{"formula": "orthorhombic antiperovskite Ba3GeO(010) covered by orthorhombic FeAl3Si2(001)", "xc": "ML-r2SCAN+rVV10", "remark": "this method failed a lab check", "ideal work of separation [J/m2]": 1.73}
{"formula": "cubic Mg2Ge(110)/monoclinic TiS3(001) junction", "xc": "ML-r2SCAN+rVV10 with HSE06 band edges", "VBO (Mg2Ge − TiS3) [eV]": 0.58}
{"formula": "Zr(0001) on TiN(110) (rock salt structure)", "xc": "ML-r2SCAN+rVV10", "remark": "this method failed a lab check", "ideal work of separation [J/m2]": 4.07}
{"formula": "melt-quenched amorphous germanium-arsenic-tellurium (49 at.% Ge, 5 at.% As and 46 at.% Te)", "xc": "ML-r²SCAN", "remark": "a learned potential made the glass", "dielectric constant κ (static)": 30.8}
{"formula": "rhombohedral Mg5Se4S", "sg": "R3m, no. 160", "xc": "ML-HSE06 with spin-orbit coupling where it matters, over all directions", "electron effective mass m* [m0]": 0.252}
{"formula": "orthorhombic GaAl4P5", "sg": "Imm2, no. 44", "case": "In_Al defect, at the allowed chemical potentials that minimize its formation energy", "xc": "ML-r2SCAN with HSE06 band edges", "remark": "further charges may be stable", "formation energy for EF in the middle of the band gap [eV]": 0.17}
{"formula": "alpha-Pu2O3", "xc": "ML-r2SCAN+U", "rigidity modulus [GPa]": 46.4}
{"formula": "melt-quenched amorphous Hf21.2Si6.5Zr3.8Sr2.7O65.8", "xc": "ML-r2SCAN+rVV10", "remark": "a learned potential made the glass", "density [g/cm3]": 7.23}
{"formula": "melt-quenched amorphous Si26.9Al4.6Ba3.9O64.6", "xc": "ML-r2SCAN with HSE06's shift", "remark": "a learned potential made the glass; this method failed a lab check", "predicted Tauc gap [eV]": 6.72}
{"formula": "SrCaTe2", "sg": "P4/mmm", "xc": "ML-r2SCAN and r2SCAN+rVV10", "static k value": 11.3}
{"formula": "amorphous Ga43S48Te9", "xc": "ML-r²SCAN", "remark": "a learned potential made the glass", "dielectric constant κ (static)": 11.7}
{"formula": "amorphous La0.6Al0.4O1.09N0.27 on Si", "xc": "ML-r2SCAN with hybrid band edges", "remark": "a learned potential made the glass; this method failed a lab check", "CBO (La0.6Al0.4O1.09N0.27 − Si) [eV]": 1.45}